ML-r²SCAN predicts that a neutral missing Ge atom (VGe) in Ge1 Pd1 Sc1 (#62) (under germanium-rich conditions) has a defect formation energy of 2.57 eV. ML-r²SCAN+rVV10 gives As4 Ba1 Cd3 Hg1 Pb3 Rb4(112) (#82) a surface energy of 0.43 J/m². ML-r²SCAN+rVV10 gives the h-BN monolayer/ruthenium (0001) interface a unrelaxed work of separation of 0.46 J/m². ML-r²SCAN predicts that Na2 O6 Pu1 Tl3 (#12) has a static permittivity of 22.1.